Neural-network predictions (not first-principles results).

KTaO3–SrZrO3 heterointerface on PbSnO3(001); an ML model of a dielectric-dependent hybrid+SOC (remark: this method failed a lab check); conduction band step from KTaO3 to SrZrO3 1.8 eV